| formula | space group | method | mean imaginary part of the interband dielectric function from 800 to 2500 nm |
|---|---|---|---|
| Au$_2$Sn$_3$Se$_6$ | No. 12 | ML-r2SCAN+rVV10 | 11.1 |
| Sr$_2$Pt$_3$ | No. 166 | ML-r2SCAN meta-GGA | 27.2 |
| PrNi$_4$P$_2$ | No. 136 | ML-r2SCAN meta-GGA | 38.9 |
| Ba$_2$CaYTe$_4$ | No. 148 | ML-r2SCAN+rVV10 | 1.3 |
| La2MgPt3Si4 | P-4m2 | ML-r2SCAN meta-GGA | 24.2 |
| BaCu$_2$As$_2$ | No. 139 | ML-r2SCAN meta-GGA | 14.9 |
| SrAu$_8$Ga$_4$ | No. 139 | ML-r2SCAN meta-GGA | 55.4 |
| Ta$_2$Fe$_7$SnPt$_2$ | No. 123 | ML-r2SCAN meta-GGA | 46.5 |
| AgHfPSe$_2$ | No. 36 | ML-r2SCAN meta-GGA | 4.1 |
| scandium monophosphide | No. 87 | ML-r2SCAN meta-GGA | 9.3 |
| Ca$_2$Au$_4$Ga$_3$Ge | No. 115 | ML-r2SCAN meta-GGA | 43.6 |
| ScZr3Mo8 | R3m | ML-r2SCAN meta-GGA | 44.1 |
| V$_3$InSb$_5$ | No. 191 | ML-r2SCAN+rVV10 | 29.3 |
| RhGe$_2$ | No. 140 | ML-r2SCAN meta-GGA | 29.8 |
| Rh$_3$ZnI$_{12}$ | No. 123 | ML-r2SCAN meta-GGA | 4.9 |
| Y$_8$Pt$_3$Au | No. 166 | ML-r2SCAN+rVV10 | 32.6 |
| Sn$_5$Zn$_7$ | No. 12 | ML-r2SCAN meta-GGA | 72.6 |
| Ba3Pt7Rh2 | R-3m | ML-r2SCAN meta-GGA | 40.0 |
| Co8Ga7Ge5 | P1 | ML-r2SCAN meta-GGA | 26.1 |
| K2Sc2Sb2O | I4/mmm | ML-r2SCAN+rVV10 | 5.1 |
| calcium subnitride | No. 141 | ML-r2SCAN meta-GGA | 3.9 |
| Sc$_8$AuC$_4$Se | No. 146 | ML-r2SCAN meta-GGA | 15.7 |
| MnCu$_3$As$_2$ | No. 51 | ML-r2SCAN meta-GGA | 32.7 |
| Sc$_2$B$_3$N$_2$ | No. 65 | ML-r2SCAN meta-GGA | 10.3 |
| Sc$_2$PdZn$_3$ | No. 69 | ML-r2SCAN meta-GGA | 38.3 |
| Ru$_2$Pt$_6$In | No. 12 | ML-r2SCAN meta-GGA | 83.4 |
| La$_2$Mg$_2$Pt | No. 123 | ML-r2SCAN meta-GGA | 36.4 |
| ZrCo$_2$As | No. 62 | ML-r2SCAN meta-GGA | 33.3 |
| TaNi$_9$Ag$_6$Sn$_3$Au | No. 123 | ML-r2SCAN meta-GGA | 44.4 |
| Nb$_{15}$AlB$_2$C$_6$ | No. 15 | ML-r2SCAN meta-GGA | 43.1 |
| La$_3$Pd$_3$Zn$_8$ | No. 12 | ML-r2SCAN meta-GGA | 48.9 |
| Pt$_2$AlSn | No. 11 | ML-r2SCAN meta-GGA | 24.4 |